Read every value below as a machine-learned estimate of what the stated method would give, not as a calculation or measurement. Some random noise has been added.

Applied to B on the Si sublattice and Ag at a site normally held by Si in adjacent positions in the 3C-SiC lattice, ML-predicted HSE06 gives the pair binding energy (neutral charge states, negative if unbound) as 0.97 eV.
For the defect-pair binding energy (all species neutral, positive for attraction) of the La_Ge substitutional defect in the first coordination shell of C substituting for O in rutile GeO2, ML-predicted HSE06 yields about 1.5 eV.
For a complex of a vacancy left by a missing F atom and Si occupying one F site at nearest-neighbour separation in CaF2, the binding energy (drop in energy from two distant neutral defects to one neutral pair) expected from ML-predicted HSE06 is about 2.1 eV.
For a system consisting of a pair of adjacent defects in zinc-blende ZnSe comprising P on the Se sublattice and the Zr interstitial, the ML-predicted HSE06 defect binding energy (pair and separate parts all uncharged, positive means bound) is 3.53 eV.
The value we adopt for the ML-predicted HSE06 neutral-pair binding energy (positive when the pair is more stable than its separate neutral parts) of a single Zn adatom immediately neighbouring Cr substituting for W in monolayer WS2 is 2.1 eV.
If you need the association energy (energy released on pairing, with all species neutral) for H occupying one As site and Fe substituting for In side by side in InGaAs2, ML-predicted HSE06 gives 0.2 eV.
The entry for an extra Ta atom between lattice sites adjacent to substitutional Cl on the Sb site in GaSb (F-43m) records the ML-predicted HSE06 pair binding energy (energy of the isolated neutral defects minus that of the neutral pair) as about 1.3 eV.
